Learned estimates of DFT results (not first-principles results)

LiMnCoSb [Pm-3n], neutral missing lithium atom (V(Li)), under lithium-rich conditions | ML-r2SCAN | formation energy 0.3 eV
Sc4RhPd2 [Cmmm], rhodium vacancy diffusion, path: the easiest | ML-r2SCAN on a learned potential's paths | migration barrier 2.4 eV
Nb2AlMg [P6_3/mmc], (10-10) face | ML-r2SCAN | adsorption energy of S by r2SCAN -3.1 eV
a-Si33H67 (ρ = 2.090 g/cm³) | ML-r2SCAN+rVV10 (remark: a learned potential made the glass) | Young's modulus 75 GPa
Ag4SiP8 [I4_1/a], (001) face | ML-r2SCAN | ionization potential 5.0 eV
AgSbSn2Se4 [P2/m] | ML-HSE06 | estimated band gap 0.0 eV
In0.625Ga0.375As0.6875P0.3125–AlxGa1−xSb (x = 0.75) heterointerface, coherently strained to (001)-oriented GaSb | ML-HSE06 + spin-orbit coupling (remark: this method failed a lab check) | hole barrier from the first layer into the second -0.2 eV
Mo8P5/InP(001) stack | ML-r2SCAN | interface energy 1.0 J/m²
AlCuFe2Se2S2 [I-4m2] | ML-HSE06 | estimated band gap 2.2 eV
amorphous Si54Zr33La13 oxynitride with 9% N | ML-r2SCAN+rVV10 (remark: a learned potential made the glass) | Young's modulus 93 GPa
GaEu(C2O4)(SO3)·3H2O [P-1], (011) face, from the bulk band edges | ML-HSE06 | ionization potential 8.2 eV
Cu3Ta7O19 [C2], (100) surface | ML-r2SCAN+U | ionization potential 6.3 eV
FePt3 [Pm-3m] | ML-r2SCAN | mean linear thermal expansion at 300 K 10 ppm/K
VNi5Ge3 [P6_3/mcm], (10-11) face | ML-r2SCAN | work function 4.6 eV
Cd(H2PO4)2·2H2O [P2_1/c] | ML-HSE06 | electronic permittivity 2.4
a-Hf0.7Y0.3O1.85–GaN interface | ML-r2SCAN with hybrid band edges (remark: a learned potential made the glass; this method failed a lab check) | electron barrier 1.8 eV